Neural-network predictions for known or invented materials.

According to ML-r2SCAN, quasi-harmonic to first order, Sr2HfO4 in P2_1 has a mean linear thermal expansion at 300 K by r2SCAN of 9.1 10⁻⁶/K. At the ML-HSE06 on a learned potential's paths level, migration of the chlorine vacancy in Cl2TeS2 in Immm (ion charge: 3, path: the easiest) shows a migration barrier of 0.46 eV. At the ML-r2SCAN with HSE06's shift level, amorphous Sr92Lu8 oxide (remark: a learned potential made the glass; this method failed a lab check) shows an estimated Tauc gap of 3.67 eV. According to ML-r2SCAN+rVV10 with HSE06 band edges, Fm-3m Pt(100) on Pmc21 AlInN2(100) [wurtzite (11-20)] (remark: this method failed a lab check) has an electron barrier of 0.99 eV. According to ML-HSE06, Lu2MgHfTe6 in P-31m has an estimated band gap of 1.12 eV. At the ML-r2SCAN with HSE06's shift level, a-La0.74Zr0.14Al0.12Ox (remark: a learned potential made the glass; this method failed a lab check) shows an estimated Tauc gap of 5.14 eV. According to ML-r²SCAN, Ca14Zr2Mn7Zn2C15 in R-3m has a plasma frequency of 1.46 eV. According to ML-r²SCAN, CaY4Pt5 in P4/mmm has a phonon-limited resistivity at 300 K of 11.8 μΩ cm. At the ML-r2SCAN+rVV10 level, Li2MgInTe4 in I-4 shows a plasma frequency of 2.12 eV. According to ML-HSE06, NaLaFeTcO6 in P2_1/m has an estimated band gap of 0.71 eV. According to ML-HSE06 + SOC, the interface of GaAs with In0.1875Al0.8125As0.25Sb0.75, pseudomorphic on In0.55Ga0.45As(001) (remark: this method failed a lab check) has an electron barrier from the first layer into the second of 0.67 eV. At the ML-r2SCAN+rVV10 level, a dilute Ge impurity in Bi in R-3m shows a heat of solution from its element of 0.67 eV. At the ML-r²SCAN level, Ag2AuAsSe4 in I-4 shows an energy of formation of -0.04 eV/atom. At the ML-r2SCAN+rVV10 level, Pca2_1 ZrO2(110) with a P4/mmm Ba2Nb5O9(001) overlayer, fit 2 (remark: this method failed a lab check) shows a work of separation of 1.72 J/m². According to ML-r2SCAN+rVV10, F-43m InAs(100) with a Pnnm OsAs2(101) overlayer (remark: this method failed a lab check) has a work of separation of 1.86 J/m². According to ML-r2SCAN with HSE06 band edges, CrSi on Si(111), with segregated In (remark: this method failed a lab check) has an electron barrier of 0.52 eV. According to ML-r²SCAN, Ti3Ge8S14O50 in P6_3 (at 300 K) has an isotopically pure lattice thermal conductivity of 1.20 W/(m K). At the ML model of the study of adsorption in HSE06 (starting from r2SCAN's structures) level, the (012) surface of NiPd3Ge4 in P21/m shows an adsorption energy of H by HSE06 of -0.22 eV. At the ML model of a dielectric-dependent hybrid + SOC level, the interface of β-Ga2O3 with β-Al0.5In0.5GaO3, pseudomorphic on β-Ga2O3(−201) (remark: this method failed a lab check) shows a hole barrier from the first layer into the second of -0.41 eV. At the ML-r²SCAN level, Co6MgAl2 in P42/mnm shows a plasma frequency of 4.98 eV. At the ML-r²SCAN level, V_O (q = 0) in Ni2Ce13O24 in P4/mmm (O-rich) shows a defect formation energy of 4.29 eV. According to ML-r2SCAN+rVV10, Nb5Pd2 in I4/mmm has an estimated band gap of 0.00 eV. At the ML model of a dielectric-dependent hybrid + SOC level, the interface of β-Al1.5In0.25Ga0.25O3 with β-Al0.5In0.25Ga1.25O3, pseudomorphic on β-AlIn0.25Ga0.75O3(−201) (remark: this method failed a lab check) shows a hole barrier from the first layer into the second of -0.35 eV. According to ML-r²SCAN, Na2CaH4 in Pnma has an energy of formation of -0.42 eV/atom.